Surrogate-model predictions for real and hypothetical materials (not calculations)

## Y2Th3O9 (yttrium thorium oxide) (#119)
ML-HSE06 hybrid DFT results
remark: without LO-TO splitting
highest zone-center phonon: 613 cm⁻¹

## Ca2NpTi5PdO17 (#14)
ML-r2SCAN meta-GGA results
remark: without LO-TO splitting
highest zone-center phonon: 841 cm⁻¹

## BaLi2S2 (barium lithium sulfide) (#164)
ML-r2SCAN meta-GGA results
remark: without LO-TO splitting
highest zone-center phonon: 358 cm⁻¹

## SnBe5Se8 (tin beryllium selenide) (#5)
ML-r2SCAN meta-GGA results
remark: without LO-TO splitting
highest zone-center phonon: 566 cm⁻¹